Estimated by a model fitted to DFT

ML-predicted HSE06 predicts that a complex of substitutional hafnium on the gallium sublattice and sodium replacing a gallium atom in zinc-blende GaP has a binding energy (positive if they attract) (between neutral defects) of 2.53 eV.
ML-estimated HSE06 predicts that a complex of scandium substituting for hafnium and an extra, interstitial nickel atom in monoclinic HfO2 has a reaction energy gain for Sc_Hf(-1) + Ni_i(+2) → Sc_Hf–Ni_i(+1) of 0.85 eV.
ML-predicted HSE06 predicts that Lu replacing a Be atom next to interstitial H in wurtzite BeO has a binding energy of the neutral pair of 5.53 eV.
estimated HSE06 predicts that Na on Zn's site next to Zn on Ga's site in crystalline InGaZnO4, with Ga and Zn ordered in rows has a E_B (neutral) of 0.25 eV.
ML-estimated HSE06 gives Mo on Sr's site next to Re on Sr's site in tetragonal SrTiO3 (space group I4/mcm) an energy lowering upon pairing, Mo_Sr(0) + Re_Sr(0) → Mo_Sr–Re_Sr(0) of 0.63 eV.
surrogate HSE06 gives a single Y atom replacing Ga and one F atom in an interstitial position on neighbouring sites in wurtzite GaN a binding energy of the 0 complex of 0.71 eV.
ML-predicted HSE06 predicts that a complex of Be at an Al site and substitutional Cd on the Al sublattice in wurtzite AlN (space group P63mc) has a binding energy evaluated at the conduction band's bottom of -0.45 eV.
ML-HSE06 predicts that the first-neighbour pair formed by the Cl_O substitutional defect and the Si-on-Sn substitution in litharge-type SnO has a complex binding energy with E_F at the valence band's top of 0.14 eV.
estimated HSE06 gives the Al_C-O_i complex in diamond a binding energy for all-neutral constituents of 2.07 eV.
surrogate HSE06 gives a B_Si substitution beside Ag substituting for Si in alpha-quartz SiO2 (space group P3221) a binding energy (positive if they attract) (Fermi level at the valence band's top) of 1.11 eV.
ML-HSE06 gives La at a site normally held by Al as a nearest neighbour of substitutional Ni on the Al site in α-Al2O3 a neutral-state association energy of 0.48 eV.
ML-HSE06 gives a K atom at an interstitial site beside Mg substituting for In in zinc-blende InP an association energy for Mg_In(-1) + K_i(+1) → Mg_In–K_i(0) of 0.42 eV.
surrogate HSE06 predicts that nitrogen replacing an oxygen atom next to a cobalt interstitial in quartz-type GeO2 has an energy lowering upon pairing, N_O(0) + Co_i(+2) → N_O–Co_i(+2) of 0.75 eV.
ML-estimated HSE06 predicts that substitutional B on the Zr site and the Y_Zr substitutional defect on neighbouring sites in monoclinic ZrO2 has a binding energy (positive if they attract) (between neutral defects) of 1.56 eV.
ML-predicted HSE06 predicts that Si in place of one C atom paired with a Fe_i interstitial in 4H-SiC has a binding energy for all-neutral constituents of 0.35 eV.
ML-estimated HSE06 gives a complex of a C atom occupying a S site and Y in place of one Zn atom in zinc-blende ZnS (space group F-43m) a binding energy (positive if they attract) (C_S(-2) + Y_Zn(+1) → C_S–Y_Zn(-1)) of 1.49 eV.
surrogate HSE06 gives one Ag atom in place of a host Si atom directly beside interstitial Fe in silicon a binding energy of the complex formed via Ag_Si(0) + Fe_i(+1) → Ag_Si–Fe_i(+1) of 0.87 eV.
ML-estimated HSE06 predicts that the nearest-neighbour configuration of Sc occupying one Zr site and a single Te atom replacing O in zircon, ZrSiO4 has a binding energy of the neutral pair of 2.1 eV.
ML-estimated HSE06 predicts that a complex of In at a B site and interstitial Cu in c-BN has a binding energy (positive if they attract) (In_B(0) + Cu_i(-1) → In_B–Cu_i(-1)) of 0.86 eV.
estimated HSE06 gives a complex of Fe substituting for Ga and substitutional Si on the O sublattice in β-Ga2O3 a binding energy when E_F lies at mid-gap of 0.67 eV.
estimated HSE06 predicts that a nearest-neighbor pair of a vacant In site and Sr substituting for In in c-In2O3 has a binding energy associated with Sr_In(0) + v_In(+1) → Sr_In–v_In(+1) of 2.01 eV.
ML-predicted HSE06 gives a F interstitial beside a Mn atom occupying a Sc site in bixbyite Sc2O3 a binding energy (positive if they attract) (Mn_Sc(+2) + F_i(0) → Mn_Sc–F_i(+2)) of 0.15 eV.
ML-HSE06 predicts that one Cr atom in place of a host Ge atom immediately neighbouring Sb substituting for Si in zinc-blende SiGe (an ordered alloy) has a binding energy, neutral complex from neutral partners of 0.48 eV.
estimated HSE06 gives the nearest-neighbour pair of a single Ag atom replacing Hf and B occupying one Hf site in Hf0.5Zr0.5O2 in hafnia's polar orthorhombic form, with Hf and Zr in alternate (001) planes a charge-neutral pair binding energy of 1.41 eV.